{"formula": "Sr₃Pd₂Zn₄", "sg": "C2/m, no. 12", "xc": "ML-r2SCAN", "absorptive part of the interband relative permittivity at 1.25 eV": 18.3}